Machine-learning estimates, not calculations

[ML-r2SCAN+rVV10] Fm-3m Ag(111) on I4/mcm Pt3Ge(101): work of separation = 2.6 J/m²
[ML-r2SCAN+rVV10] cubic Cu(110) grown on cubic TiIr3(110): work of separation = 3.96 J/m²
[ML-r2SCAN+rVV10] tetragonal Ni2B(101) grown on hexagonal PdTe(10-10): work of separation = 2.2 J/m²
[ML-r2SCAN+rVV10] cubic GaSb(100) grown on cubic YNiSb(110): work of separation = 1.68 J/m²
[ML-r2SCAN+rVV10] Cmce BaSiN2(010) on Pnma NaMgF3(001): work of separation = 0.4 J/m²
[ML-r2SCAN+rVV10] V(110) on VN(001) (rock salt structure) (remark: this method has passed no lab check, and failed one on pairs that react): work of separation = 3.96 J/m²
[ML-r2SCAN+rVV10] Sr(111)/MoSi-ended Mo3Si(001) (A15 structure) interface (remark: this method has passed no lab check, and failed one on pairs that react): work of separation = 2.03 J/m²
[ML-r2SCAN+rVV10] P4/mmm MnPt(110) on Im-3m Ir3Ge7(110): work of separation = 2.84 J/m²
[ML-r2SCAN+rVV10] cubic RuS2(100) grown on tetragonal SrS2(112): work of separation = 1.02 J/m²
[ML-r2SCAN+rVV10] trigonal AgScSe2(10-10) grown on trigonal Nd2O2Se(0001): work of separation = 1.25 J/m²
[ML-r2SCAN+rVV10] cubic CdS(100) grown on orthorhombic BaPbO3(001): work of separation = 1.18 J/m²
[ML-r2SCAN+rVV10] Pnma HfSi(110) on F-43m AgI(110) (remark: this method failed a lab check: work of separation): work of separation = 1.13 J/m²
[ML-r2SCAN+rVV10] C2/m AlNbO4(001) on P6/mmm Li3N(11-20): work of separation = 1.96 J/m²
[ML-r2SCAN+rVV10] tetragonal V3S(101) grown on tetragonal Nb3B2(110): work of separation = 3.86 J/m²
[ML-r2SCAN+rVV10] orthorhombic CaBr2(100) grown on monoclinic XeF3(10-1): work of separation = 0.5 J/m²
[ML-r2SCAN+rVV10] cubic Nb3Ge(110) grown on cubic Ra(110): work of separation = 1.79 J/m²
[ML-r2SCAN+rVV10] P4/mbm Ta3B2(110) on Pa-3 RuTe2(111) (remark: this method failed a lab check: work of separation): work of separation = 3.12 J/m²
[ML-r2SCAN+rVV10] orthorhombic Ni2Si(001) grown on cubic La(111): work of separation = 3.32 J/m²
[ML-r2SCAN+rVV10] trigonal AgScSe2(10-10) grown on cubic BaF2(111): work of separation = 0.83 J/m²
[ML-r2SCAN+rVV10] Re(0001) on YAlO3(100) (orthorhombic perovskite structure) (remark: this method failed a lab check: a work of adhesion's change between two substrates): work of separation = 1.6 J/m²
[ML-r2SCAN+rVV10] cubic Ta(110) grown on cubic PdGa(100): work of separation = 3.67 J/m²
[ML-r2SCAN+rVV10] C2/m Ti8Se3(001) on I-42d CuGaSe2(110) (remark: this method failed a lab check: work of separation): work of separation = 2.01 J/m²
[ML-r2SCAN+rVV10] orthorhombic ScSi(010) grown on rhombohedral Al2O3(0001) (remark: this method failed a lab check: work of separation): work of separation = 1.9 J/m²
[ML-r2SCAN+rVV10] hexagonal Lu(0001) grown on hexagonal Ti5Si3(0001): work of separation = 3.02 J/m²
[ML-r2SCAN+rVV10] P63/mmc InSe(0001) on P-3m1 La2O3(01-11): work of separation = 0.38 J/m²
[ML-r2SCAN+rVV10] orthorhombic Co2Si(001) grown on cubic ZnTe(110) (remark: this method failed a lab check: work of separation): work of separation = 1.67 J/m²
[ML-r2SCAN+rVV10] Ca(001)/Ta2Si(101) (CuAl2 structure) interface (remark: this method has passed no lab check, and failed one on pairs that react): work of separation = 2 J/m²
[ML-r2SCAN+rVV10] Pnma LaYO3(100) on R-3m CuCrO2(1-102): work of separation = 1.82 J/m²
[ML-r2SCAN+rVV10] Im-3m Fe(111) on P6322 Ni3N(0001): work of separation = 4.04 J/m²
[ML-r2SCAN+rVV10] hexagonal Ru(10-10) grown on hexagonal ZrB2(11-20): work of separation = 4.82 J/m²
[ML-r2SCAN+rVV10] cubic Ni3Si(110) grown on cubic Li(111): work of separation = 2.72 J/m²
[ML-r2SCAN+rVV10] cubic Nb3Sn(110) grown on monoclinic ZrSe3(001) (remark: this method failed a lab check: work of separation): work of separation = 2.36 J/m²